At the ML-r2SCAN with HSE06 band edges level, Mo₃S₄/Ge(111) (remark: this method failed a lab check) shows a barrier height Φ_Bn of 0.5 eV.
At the ML-r2SCAN with HSE06 band edges level, TiB on 6H-SiC(000-1) (remark: this method failed a lab check) shows a barrier height Φ_Bn of 0.7 eV.
According to ML-r2SCAN with HSE06 band edges, SrSi/β-Ga₂O₃(001) (remark: this method failed a lab check) has a barrier height Φ_Bn of -0.2 eV.
At the ML-r2SCAN with HSE06 band edges level, TiCu/AlGaAs₂(001) (remark: this method failed a lab check) shows a barrier height Φ_Bn of 0.8 eV.
According to ML-r2SCAN with HSE06 band edges, Mo₂B/c-BN(110) (remark: this method failed a lab check) has a barrier height Φ_Bn of 3.0 eV.
At the ML-r2SCAN with HSE06 band edges level, WP₂/O-terminated diamond(001) (remark: this method failed a lab check) shows a barrier height Φ_Bn of 2.9 eV.
According to ML-r2SCAN with HSE06 band edges, HfSn on Si(111) (remark: this method failed a lab check) has a barrier height Φ_Bn of 0.3 eV.
At the ML-r2SCAN with HSE06 band edges level, Fe₂CuGe₂/GaN(0001) (remark: this method failed a lab check) shows a barrier height Φ_Bn of 1.0 eV.